Estimates, from a fitted model

For each compound: ML-estimated elastic constant C13 [GPa]; ML-estimated formation enthalpy [eV/atom]; ML-estimated volume per atom [Å³]
Mo$_5$SiAl$_2$, 140, -0.34, 14.70
Tb$_{0.9}$Y$_{0.1}$, 24, -0.08, 31.9
CsTaO$_3$, 40, -2.87, 17.42
ordered Sn$_{0.5}$Si$_{0.5}$O$_2$, 100, -2.50, 11.61
Ti0.4Al1.6, 55, -0.31, 16.19
Ga$_{0.05}$Te$_{0.95}$, 20, -0.04, 33.5
Cd$_5$As$_3$O$_{12}$F, 77, -1.60, 13.41
AuCu$_2$, 140, -0.07, 13.56